Estimates, from a fitted model

# ML-estimated static dielectric constant
Sr₃LaNb₂.₈Ta₀.₂O₁₂ (space group R3̄) is 38.3
CaGaSbO5 is 13.9
TaBrO2 is 28.4
Na4Li2Ge2W4O19 is 12.7
LuFe2S4 is 17.2
Gd₂Se₅O₁₃ is 11.8
Ba₂CuMoO₆ is 22.9
O₆PbSiTe is 19.9
Be₀.₁Cu₀.₉O is 9.6
Hf₀.₄Zr₀.₆O₂ (space group P2₁/c) is 21.2
Pt3SnO8 (space group Pbcn) is 12.4
Rb₄PbO₄ is 8.7
F0.84Sn0.16S (space group Fm-3m) is 6.5
Sr₁₂Mn₁₇O₂₉ (space group F4̄3m) is 17.6
Tl₀.₉₈K₀.₀₂I is 23.3
In3S4Br is 14.9
Rb₂B₃TaO₈ is 8.7
Eu₁₂Mg₂Cr₂Br₁₈O₁₁ is 9.4
BaBi2O4 is 22.9
BaGd₂MnO₆ is 21.6
Ba5Nb2O15Sb2 (space group P-3m1) is 24.3
Co2HoNbO6 is 19.8
Cd4Se is 24.1
K6NdScSe3O15 is 9.2
La2Ti2Si0.98Ge0.02O9 is 28.7
LiTaZnO₄ (space group R3̄) is 13.9
Na₀.₈₁Ag₁.₁₉MoO₄ is 8.7
MgSb2CoO7 (space group P21/c) is 11.2
RbSbO₃ is 8.6
Li₂TiH₆O₆ is 9.8
Ba₀.₀₂Sr₀.₉₈Se (space group Fm3̄m) is 9.4
SmGaO3 is 19.6